{"formula": "Ca2Sc5O9", "sg": "#8", "xc": "ML-HSE06 hybrid DFT", "estimated band-gap energy [eV]": 0.3}
{"formula": "amorphous Al4Te96", "xc": "ML-r2SCAN+rVV10", "remark": "a learned potential made the glass", "E_form [eV atom⁻¹]": 0.1}
{"formula": "Ir4B3Sb6Se3", "sg": "#148", "xc": "ML-r2SCAN+rVV10", "formation enthalpy [eV atom⁻¹]": -0.3}
{"formula": "amorphous Ti0.89Al0.11O1.945", "xc": "ML-r2SCAN meta-GGA", "remark": "a learned potential made the glass", "zero-frequency dielectric constant": 29}
{"formula": "P-3m1 HfS2(0001) on P-31m BaSb2O6(11-20)", "xc": "ML-r2SCAN+rVV10", "remark": "this method failed a lab check", "separation work [J/m2]": 0.3}
{"formula": "C15H10ClF2NO", "sg": "#2", "xc": "ML-r2SCAN+rVV10", "CBM effective mass [m_0]": 7}
{"formula": "potassium metatitanate (K2TiO3)", "sg": "#63", "case": "gallium on the titanium site (Ga_Ti)", "xc": "ML-r2SCAN with HSE06 band edges", "remark": "further charges may be stable", "(0/1-) acceptor level above the valence band [eV]": 1.7}
{"formula": "Ni2WO5", "sg": "#14", "xc": "ML-PBEsol+U", "ε_inf": 6.0}
{"formula": "Cs2SnBr2Cl2", "sg": "#139", "xc": "ML-r2SCAN+rVV10", "CBM effective mass [m_0]": 0.3}
{"formula": "CdZn3Se4", "sg": "#38", "xc": "ML-r2SCAN and r2SCAN+rVV10", "low-frequency dielectric constant": 10}
{"formula": "film of La2Ni3 on 6H-SiC(000-1)", "xc": "ML-r2SCAN meta-GGA", "interfacial energy γ [J/m2]": 0.9}
{"formula": "film of TiZn3 on AlSb(001)", "xc": "ML-r2SCAN meta-GGA", "interfacial energy γ [J/m2]": 0.8}